README: all listed values are machine-learned estimates of what the stated method would give and should not be cited as calculations or measurements. Some random noise has been added.

If estimated HSE06 is used for the Co_{Si}–In_{Ge} pair in zinc-blende Si0.5Ge0.5 (alloy in an ordered configuration), the resulting binding energy (positive if they attract) (between neutral defects) is about 1.02 eV.
For the attachment energy (one extra neutral interstitial joining a neutral cluster, positive if bound) for the Te4V complex in diamond-cubic Ge (No. 227) after capturing the manganese interstitial, the estimated HSE06 value is 1.0 eV.
Estimated r2SCAN puts the segregation energy (best interface site versus semiconductor bulk, negative values favour pile-up) for the Sc0.8Y0.2O1.5/Si(001) heterointerface hosting tellurium occupying one Si site (remark: an idealized interface; a learned potential made the glass) at -1.2 eV.
The estimated r²SCAN+rVV10 number for the relaxed film-substrate work of separation of the Pt3Sn(111)/S-terminated Ti2SC(0001) (211 MAX type) boundary decorated with 13.9 manganese atoms per square nanometre (remark: this method has passed no lab check, and failed one on pairs that react) is 3.4 J/m^2.
The estimated r2SCAN prediction for the relaxed work of adhesion of the TiN(001)/TaSi2(10-11) (C40 type) boundary decorated with 7.2e14 boron atoms per square centimetre (remark: not checked against measurements) is about 1.3 J/m^2.
Estimated r²SCAN+rVV10 puts the relaxed adhesion energy (work per area to split the interface, minimized over which surface keeps the impurity) for the Ag(001)/Nb2O5(111) (B-type pentoxide type) interface after the addition of 1.2e15 atoms/cm² of sulfur (remark: this method failed a lab check: a work of adhesion's change between two substrates) at about 0.4 J/m^2.
With exchange and correlation described by estimated HSE06, the binding energy of the complex (neutral pair from neutral constituents, energy cost of separating the pair) for Cr on Si's site next to interstitial Na in diamond cubic Si (Fd-3m) is about 1.9 eV.
We report the estimated r²SCAN+rVV10 work of separation after relaxation for the TiAl(101)/Hf-terminated SrHfO3(101) (orthorhombic perovskite type) boundary decorated with 6.8 atoms of manganese per square nanometre (remark: this method failed a lab check: a work of adhesion's change between two substrates) as 2.13 J/m^2.
Note that the estimated HSE06 binding energy (positive if they attract) (between neutral defects) for the complex formed by tantalum at an interstitial site and substitutional cadmium in α-Ge is 1.5 eV.
For the relaxed interfacial work of separation of the interface between Cu(111) and Nb2C(01-11) (anti-CdI2 type) containing nitrogen at a dose of 2.8e14 cm^-2 (remark: not checked against measurements), estimated r2SCAN yields 1.7 J/m^2.
As for the AgMg(110)/MoB2(10-14) (rhombohedral MoB2 type) interface after the addition of oxygen at 4.3 atoms per nm² (remark: this method has passed no lab check, and failed one on pairs that react), the relaxed separation work (lower of the values for leaving the impurity on the film or on the substrate) with estimated r²SCAN+rVV10 comes out at 1.80 J/m^2.
Result for a layer of Ru(0001) on a substrate of HfO2(111) (baddeleyite structure) with oxygen at an areal density of 8.2 nm^-2 sandwiched between them (remark: not checked against measurements), estimated r2SCAN level, work of adhesion (energy per area to part the interface into relaxed surfaces, leaving the impurity where the energy is lower): about 0.78 J/m^2.
